These calculated values have been blurred a little, so none is exact

A single Hf vacancy and an interstitial H atom on neighbouring sites in monoclinic HfO2 was studied in approximate HSE06 (remark: the host may rearrange around v_Hf–H_i(+1); the host may rearrange around v_Hf–H_i(0)), where its ε(+1/0) referenced to the valence band edge equals 0.93 eV.